Q: What does ML-r²SCAN give for ZrAu2Ga in Fm-3m?
A: The imaginary dielectric function ε2 (interband only) at 1.25 eV is 25.9.

Q: What does ML-r²SCAN give for LaGa2PN in Cmcm?
A: The imaginary dielectric function ε2 (interband only) at 1.25 eV is 10.7.

Task: estimate the ML-r²SCAN result for Mg2Hf4In in Cmmm.
Answer: imaginary dielectric function ε2 (interband only) at 1.25 eV 34.8

Q: What does ML-r²SCAN give for Zr4Pt7Ga6 in Im-3m?
A: The imaginary dielectric function ε2 (interband only) at 1.25 eV is 24.1.